These calculated values have been blurred a little, so none is exact

Task: estimate the approximate HSE06 result for substitutional Be on the Si sublattice next to an O atom at an interstitial site in 4H-SiC [P63mc] (remark: Be_Si–O_i can rearrange into a lower defect).
Answer: binding energy, neutral complex from neutral partners 2.12 eV

Task: estimate the approximate HSE06 result for the P-on-In substitution adjacent to one P atom in place of a host In atom in zinc-blende InP.
Answer: reaction energy gain for P_In(0) + P_In(0) + 2 e⁻ → P_In–P_In(-2) 1.04 eV

Task: estimate the approximate HSE06 result for a C_O substitution paired with substitutional Zr on the Si sublattice in low quartz (SiO2) (remark: C_O–Zr_Si(+4) has rearranged away from the named sites; C_O–Zr_Si(+4) may not be converged; the host may rearrange around C_O–Zr_Si(+4); a lower state of C_O–Zr_Si(+4) may be missing).
Answer: fixed-charge binding energy for C_O(+2) + Zr_Si(0) + 2 h⁺ → C_O–Zr_Si(+4) 2.75 eV

Task: estimate the approximate HSE06 result for a nearest-neighbor pair of a Li_i interstitial and Li in place of one Ga atom in β-Ga2O3 [C2/m].
Answer: binding energy (positive if they attract) (Li_Ga(-1) + Li_i(+1) → Li_Ga–Li_i(0)) 1.4 eV

Q: What does approximate HSE06 give for the 1NN complex of a single Ti atom replacing Al with a single Ga atom replacing Al in α-Al2O3?
A: The binding energy of the pair in charge state -1 is -0.21 eV.

Task: estimate the approximate HSE06 result for substitutional yttrium on the aluminum sublattice beside beryllium at an aluminum site in wurtzite AlN [P63mc] (remark: the host may rearrange around Be_Al–Y_Al(+1)).
Answer: energy gain upon Be_Al(0) + Y_Al(+1) → Be_Al–Y_Al(+1) 0.63 eV

Task: estimate the approximate HSE06 result for the C_N-V_N complex in orthorhombic Si2N2O (remark: C_N–v_N(0) can rearrange into a lower defect; C_N–v_N can rearrange into a lower defect; v_N(0) can rearrange into a lower defect; v_N can rearrange into a lower defect).
Answer: binding energy with pair and constituents neutral 1.94 eV

Task: estimate the approximate HSE06 result for the F interstitial next to Mg substituting for In in bixbyite In2O3 (remark: Mg_In–F_i(0) can rearrange into a lower defect; Mg_In–F_i can rearrange into a lower defect; F_i can rearrange into a lower defect).
Answer: binding energy (positive if they attract) (between neutral defects) 0.18 eV